Predictions of a model fitted to DFT.

ML-r2SCAN run on Na3Y(BO3)2 (P21/c) finished: κL,min = 1.29 W m-1 K-1
ML-r2SCAN run on TiSc2BaN4 (Cmcm, no. 63) finished: κL,min = 1.51 W m-1 K-1
ML-r2SCAN run on Mn3MoPd9Pt (R-3m) (remark: probably metallic, and in good metals electrons carry most of the heat) finished: κL,min = 0.87 W m-1 K-1
ML-r2SCAN run on Ru3Mg2O8 (C2/m, no. 12) finished: κL,min = 1.37 W m-1 K-1
ML-r2SCAN+U run on YAgO2 (R-3m, no. 166) finished: κL,min = 0.83 W m-1 K-1
ML-r2SCAN run on Ti4CaS8 (C2/m, no. 12) (remark: probably metallic, and in good metals electrons carry most of the heat) finished: κL,min = 0.86 W m-1 K-1
ML-r2SCAN run on NiMgCaP2 (I-4m2, no. 119) (remark: probably metallic, and in good metals electrons carry most of the heat) finished: κL,min = 1.11 W m-1 K-1
ML-r2SCAN run on SnFeZrMgLa6 (P2/m, no. 10) (remark: probably metallic, and in good metals electrons carry most of the heat) finished: κL,min = 0.365 W m-1 K-1